Properties predicted by machine learning for materials that may not exist (not calculations).

Calculations on Lu2GaAuI4Cl6 in P2/c with ML-r²SCAN+rVV10 yield a cohesion energy of 3.66 eV atom⁻¹.
With ML-r²SCAN+rVV10, we obtain for AcMgGeBr in R-3m a cohesion energy of 4.06 eV atom⁻¹.